These calculated values have been blurred a little, so none is exact.

Property: unrelaxed interfacial separation energy per unit area; system: largely disordered AlPt on Al₂O₃ (remark: a learned potential made the glass); approximate r²SCAN value: 2.79 J/m2.
The unrelaxed separation energy per unit area for the MoTe₂ monolayer/ZrTe₂ interface, according to approximate r²SCAN+rVV10, is 0.02 J/m2.
With exchange and correlation described by approximate r²SCAN+rVV10, the unrelaxed separation energy per unit area for monolayer MoSSe (Se side down) on Zr(0001) is about 2.5 J/m2.
Within the approximate r²SCAN approximation, the unrelaxed interfacial separation energy per unit area for crystalline Ni3Ru on amorphous Al2O3 with 4.5 O/nm² between them (remark: a learned potential made the glass) takes the value 1.71 J/m2.
Approximate r²SCAN+rVV10 predicts the unrelaxed separation energy per unit area for monolayer WSSe (Se side down) on Td-WTe2 to be about 0.38 J/m2.
Here the unrelaxed interfacial separation energy per unit area for W on ZrO₂ (remark: a learned potential made the glass) is given by approximate r²SCAN as about 3.19 J/m2.
The approximate r²SCAN value of the unrelaxed interfacial separation energy per unit area for Mg on amorphous Al2O3 (remark: a learned potential made the glass) is about 1.4 J/m2.
The approximate r²SCAN+rVV10 prediction for the unrelaxed separation energy per unit area of monolayer WSi2N4 on Fe(110) is about 0.13 J/m2.
The approximate r²SCAN functional places the unrelaxed interfacial separation energy per unit area for largely disordered PdSc on HfSiO₄ (remark: a learned potential made the glass) at about 3.11 J/m2.
For the ZrS₂ monolayer/Ti₃C₂Cl₂ interface, approximate r²SCAN+rVV10 gives the unrelaxed separation energy per unit area as 0.01 J/m2.
The entry for the MoS₂ monolayer/RuAl (110) interface records the approximate r²SCAN+rVV10 unrelaxed separation energy per unit area as 1.68 J/m2.
Method: approximate r²SCAN; property: unrelaxed interfacial separation energy per unit area; structure: crystalline W on amorphous ZrO2 with 2 O/nm² between them (remark: a learned potential made the glass); value: 4.02 J/m2.
With the approximate r²SCAN+rVV10 functional, the unrelaxed separation energy per unit area for the SnSe₂ monolayer/MoSi₂ (110) interface (remark: the sheet didn't stay whole) works out to 4.17 J/m2.
Checked the approximate r²SCAN unrelaxed interfacial separation energy per unit area for crystalline Zr₃WN₄ on ZrO₂, with 4.5 interfacial O atoms per nm² (remark: a learned potential made the glass) and got about 5.57 J/m2.
In this work, the unrelaxed separation energy per unit area for the arsenene monolayer/VN (100) interface at the approximate r²SCAN+rVV10 level is about 0.90 J/m2.
Applied to crystalline Mo3NbC4 on amorphous ZrO2 with 2 O/nm² between them (remark: a learned potential made the glass), approximate r²SCAN gives the unrelaxed interfacial separation energy per unit area as 3.0 J/m2.
